ML estimates (not calculations):

[ML-r²SCAN+rVV10] NCl4I (space group P4/nmm): valence-band hole effective mass = 2.63 m0
[ML-r²SCAN+U] K2UI5 (space group Pnma): valence-band hole effective mass = 20.6 m0
[ML-r²SCAN+rVV10] BaSr2V6F36 (space group Cm): valence-band hole effective mass = 25.9 m0
[ML-r²SCAN+rVV10] KSr2MgGe3PS6 (space group P-1): valence-band hole effective mass = 1.55 m0
[ML-r²SCAN+U+rVV10] MnGa2I6Br2 (space group C2/m): valence-band hole effective mass = 2.82 m0
[ML-DFT (r2SCAN)] K2LiMnF6 (space group P-6): valence-band hole effective mass = 12.3 m0
[ML-r²SCAN+U] ErMnO3 (space group P63cm): valence-band hole effective mass = 6.2 m0
[ML-DFT (r2SCAN)] Li2MgSiC2 (space group I-42d): valence-band hole effective mass = 0.87 m0